Surrogate-model predictions

Cmce Bi2TeO6(010) on I4/mcm AgAuF4(100); ML-r²SCAN+rVV10; work of separation: 1.13 J/m²